Compound  Space group  System  Theory  E_vac − E_VBM [eV]
C4H7CuNO5  P21/c  (010) surface, from the bulk band edges  ML-HSE06 hybrid DFT  7.1
RbLi6OsO6  R-3m  (01-12) surface, from the bulk band edges  ML-HSE06 hybrid DFT  3.7
Co6As3OF20  P-1  (010) surface, from the bulk band edges  ML-HSE06 hybrid DFT  7.3
tetragonal In2AsP(112) surface  P-4m2  from the bulk band edges  ML-r2SCAN+rVV10  5.2
Cs12Ge4H8Br3NO12  C2/m  (001) surface, from the bulk band edges  ML-r2SCAN meta-GGA  4.1
tetragonal CeBa3S5(110) surface  I4/mcm  from the bulk band edges  ML-r2SCAN+rVV10  4.6
monoclinic ScRhO3(111) surface  C2/c  from the bulk band edges  ML-r2SCAN meta-GGA  5.0
Rb2CdGeS4  I-42m  (101) surface, from the bulk band edges  ML-HSE06 hybrid DFT  5.3
tetragonal ScKRb2F6(112) surface  -  from the bulk band edges  ML-HSE06 hybrid DFT  9.5
Al2CrO5  Cmcm  (001) surface, from the bulk band edges  ML-HSE06 hybrid DFT  7.4
triclinic Cu5Bi2B4O14(010) surface  P-1  from the bulk band edges  ML-HSE06 hybrid DFT  6.8
orthorhombic NbLi3Se4(011) surface  Pnma  from the bulk band edges  ML-r2SCAN+rVV10  5.8
tetragonal GeS2(100) surface  I-42d  from the bulk band edges  ML-r2SCAN+rVV10  6.9
rhombohedral BaNi3V2O10H2(01-12) surface  R-3m  from the bulk band edges  ML-r2SCAN+U  5.7
triclinic Fe7MnSiSe9(012) surface  P-1  from the bulk band edges  ML-r2SCAN meta-GGA  5.2
monoclinic Cu2Sr2Se3(310) surface  C2/m  from the bulk band edges  ML-r2SCAN meta-GGA  3.8
hexagonal CoK6S4(11-20) surface  P63mc  from the bulk band edges  ML-r2SCAN+rVV10  2.2
orthorhombic WTh3N6(530) surface  Cmc21  from the bulk band edges  ML-HSE06 hybrid DFT  4.7
monoclinic BiTlTe2(001) surface  P21/c  from the bulk band edges  ML-r2SCAN+rVV10  4.8
BeAlB2TeP3  P-1  (1-23) surface, from the bulk band edges  ML-HSE06 hybrid DFT  5.5
Cu2SiO4  P4/nmm  (100) surface, from the bulk band edges  ML-HSE06 hybrid DFT  7.7
monoclinic HfBr4(010) surface  P21/c  from the bulk band edges  ML-HSE06 hybrid DFT  7.9
tetragonal ZnBe2Mg2Te5(100) surface  I-4m2  from the bulk band edges  ML-HSE06 hybrid DFT  5.8
orthorhombic NpPO5(010) surface  P212121  from the bulk band edges  ML-HSE06 hybrid DFT  9.1